All results below come from a machine-learned surrogate that estimates what the named method would give; none is a calculation or measurement. Some random noise has been added.

Estimated segregation energy (negative when the best interface site is more stable than a site inside the semiconductor) for the Sn-on-Si substitution at the boundary between Si(001) and a film of ZrIr2 (relaxed from COD 1522490) (remark: an idealized interface) (ML-predicted r2SCAN): 0.0 eV.
According to ML-predicted r2SCAN, the segregation energy per atom (most stable interface position minus a position inside the semiconductor) for a substitutional Se atom at the interface that Si(001) forms with amorphous Nb2O5 (remark: an idealized interface; a learned potential made the glass) equals -2.3 eV.
The ML-predicted r2SCAN data give the bulk-to-interface transfer energy (dopant energy at the best interface site minus that in the semiconductor) for the N_Ge substitutional defect at the interface of Bi on Ge(111) (remark: an idealized interface) as -0.6 eV.
What does ML-predicted r2SCAN give for the segregation energy (dopant energy at the best interface site minus that inside the semiconductor) of an extra Ag atom between lattice sites at the buried interface of Hf5Si3-covered SiGe(110) (remark: an idealized interface)? -1.7 eV.
Going by ML-predicted r2SCAN, the segregation energy (final minus initial energy as the dopant leaves the semiconductor interior for the best interface site) for Sn occupying one Si site at the interface that Si(001) forms with CuSe2 (remark: an idealized interface) should be about 0.0 eV.
System: Sb substituting for Si at an interface site in the Co/Si(001) stack (remark: an idealized interface); functional: ML-predicted r2SCAN; dopant segregation energy (positive if the dopant prefers the semiconductor interior to every interface site): about -0.9 eV.
The predicted best-site segregation energy (interface minus semiconductor interior) for Be occupying one Si site at the plane of contact between HfGe and Si(110) (remark: an idealized interface), using ML-predicted r2SCAN, is -2.3 eV.
Going by ML-predicted r2SCAN, the energy of segregation (dopant at the optimal interface site minus dopant in the semiconductor) for Ge occupying one Si site at the boundary between Si(110) and a film of NbB2 (remark: an idealized interface) should be 0.1 eV.
Entry for S at an interstitial site sitting between the Mo3Si film and the Ge(001) surface (remark: an idealized interface): ML-predicted r2SCAN dopant segregation energy = -2.0 eV.
In the ML-predicted r2SCAN description of C substituting for Si placed at the ZrNi2Si2 (relaxed from COD 1530965)-on-Si(001) interface (remark: an idealized interface), the segregation energy (dopant energy at the best interface site minus that inside the semiconductor) is 0.01 eV.
The entry for As at a site normally held by Ge at the interface of Ru (hcp) on Ge(111) (remark: an idealized interface) records the ML-predicted r2SCAN best-site segregation energy as -1.1 eV.
For a substitutional Sn atom at the interface that Ge(001) forms with ZrN (rock salt) (remark: an idealized interface), ML-predicted r2SCAN gives the energy of segregation (dopant at the optimal interface site minus dopant in the semiconductor) as -0.38 eV.
According to ML-predicted r2SCAN, the segregation energy (negative when the best interface site is more stable than a site inside the semiconductor) for Se substituting for Si where CaGe meets SiGe(001) (remark: an idealized interface) equals -1.32 eV.
If ML-predicted r2SCAN is used for substitutional Ga on the Si site at the interface between alpha-FeSi2 and Si(001) (remark: an idealized interface), the resulting best-site segregation energy (interface minus semiconductor interior) is about -0.69 eV.
The value we adopt for the ML-predicted r2SCAN segregation energy per dopant atom of an interface between V3Ge and Si(110) containing substitutional S on the Si site (remark: an idealized interface) is -2.9 eV.
For the dopant segregation energy (positive if the dopant prefers the semiconductor interior to every interface site) of interstitial Ru at the junction of TiCu2Al (relaxed from COD 1541231) and Si(111) (remark: an idealized interface), ML-predicted r2SCAN yields -2.2 eV.
